Estimates, from a fitted model

ML-estimated energy gap [eV]:
CdCsGaSe<sub>3</sub>, 2.55
BF<sub>2</sub>H<sub>4</sub>NO<sub>3</sub>Zn<sub>2</sub> (#155), 5.28
Ge<sub>0.14</sub>TeSn<sub>0.86</sub>, 0.28
LiO0.08F0.92, 11.45
Ce₂Dy₂AgSbS₈, 1.61
Li<sub>2</sub>O<sub>3</sub>Pd, 1.84
InRbSe<sub>6</sub>Sn<sub>2</sub>, 1.82
FeN<sub>3</sub>O<sub>9</sub>, 3.02
InS<sub>0.5</sub>P<sub>0.5</sub>, 1.35
KCdC0.9Ag0.1O3F, 4.67
BaGd2CoS5, 1.48
Hf<sub>5</sub>Mo<sub>9</sub>S<sub>19</sub>, 0.65
YbZn0.3Mg1.7As2, 0.99
GaY₄PrS₉, 2.43
CsPbI1.1Br1.9, 2.22
Al0.1Sb3Ir0.9, 0.40